Estimated by a model fitted to DFT

R-3 ZnPtF6(01-12) on P63/mmc MoS2(0001) was studied in ML-r²SCAN+rVV10, where its work of interfacial separation equals 0.23 J/m².

the titanium(0001)/Ti-terminated tetragonal perovskite-structured lead titanate (100) interface was studied in ML-r²SCAN+rVV10 (remark: this method failed a lab check: a work of adhesion's change between two substrates), where its work of separation (WoS) equals 3.56 J/m².

Within ML-r²SCAN+rVV10, a β-W(100)/indium(001) junction is found to have a work of interfacial separation of 2.98 J/m².

Within ML-r²SCAN+rVV10, Cmcm BaPd(010) on I41md NbAs(101) is found to have a work of interfacial separation of 1.67 J/m².

the magnesium(0001)/Si-terminated caesium chloride-structured ruthenium monosilicide (111) interface was studied in ML-r²SCAN+rVV10 (remark: this method has passed no lab check, and failed one on pairs that react), where its work of separation (WoS) equals 2.09 J/m².

Within ML-r²SCAN+rVV10, a rubidium hexachlorotellurate (110)/Cu2SiS3(010) junction is found to have a work of interfacial separation of 0.42 J/m².

Within ML-r²SCAN+rVV10, a thorium monotelluride (111)/scandium monosilicide (010) junction is found to have a work of interfacial separation of 1.65 J/m².

Within ML-r²SCAN+rVV10, a dicobalt silicide (101)/platinum(100) junction is found to have a work of interfacial separation of 4.77 J/m².

Within ML-r²SCAN+rVV10, a niobium phosphide (001)/zirconium disilicide (001) junction is found to have a work of interfacial separation of 3.71 J/m².

Within ML-r²SCAN+rVV10, a ScPtSb(110)/zinc fluoride (100) junction is found to have a work of interfacial separation of 1.43 J/m².

Within ML-r²SCAN+rVV10, Fm-3m TiN(100) on P4/nmm CuMnAs(001) is found to have a work of interfacial separation of 1.95 J/m².

Within ML-r²SCAN+rVV10, the bismuth(0001)/CuAl2-structured dinickel boride (101) interface (remark: this method has passed no lab check, and failed one on pairs that react) is found to have a work of separation (WoS) of 1.89 J/m².

a Mo2GaC(10-12)/zirconium silicate (110) junction was studied in ML-r²SCAN+rVV10 (remark: this method failed a lab check: work of separation), where its work of interfacial separation equals 0.99 J/m².

a pentaniobium trisilicide (100)/zirconium disilicide (010) junction was studied in ML-r²SCAN+rVV10, where its work of interfacial separation equals 4.37 J/m².

Within ML-r²SCAN+rVV10, a barium orthovanadate (0001)/hafnium disulfide (0001) junction is found to have a work of interfacial separation of 0.27 J/m².

Within ML-r²SCAN+rVV10, a titanium nitride (100)/LaRh(111) junction is found to have a work of interfacial separation of 1.53 J/m².

a Hf3AlN(001)/Nb3S4(10-10) junction was studied in ML-r²SCAN+rVV10, where its work of interfacial separation equals 2.14 J/m².

Within ML-r²SCAN+rVV10, Pnnm PtGe2(110) on Fm-3m GeTe(111) (remark: this method failed a lab check: work of separation) is found to have a work of interfacial separation of 0.7 J/m².

I4/mmm ZrH2(101) on Fm-3m RbBr(100) was studied in ML-r²SCAN+rVV10 (remark: this method failed a lab check: work of separation), where its work of interfacial separation equals 0.27 J/m².

Within ML-r²SCAN+rVV10, a TbHg(111)/zirconium disilicide (001) junction is found to have a work of interfacial separation of 2.44 J/m².

an AuSn(10-11)/nickel bromide (0001) junction was studied in ML-r²SCAN+rVV10 (remark: this method failed a lab check: work of separation), where its work of interfacial separation equals 0.36 J/m².

a pentatungsten trisilicide (110)/LaCd(110) junction was studied in ML-r²SCAN+rVV10, where its work of interfacial separation equals 2.74 J/m².

Fm-3m YH2(111) on P63mc AlN(0001)B was studied in ML-r²SCAN+rVV10 (remark: this method failed a lab check: work of separation), where its work of interfacial separation equals 2.15 J/m².

a SrTl(110)/hexagonal gallium nitride (11-20) junction was studied in ML-r²SCAN+rVV10 (remark: this method failed a lab check: work of separation), where its work of interfacial separation equals 1.3 J/m².